Surrogate-model predictions for known or invented materials:

V(110) on AlF3(10−10) (rhombohedral trifluoride structure); ML-r²SCAN+rVV10 with HSE06 band edges; electron barrier height 3.51 eV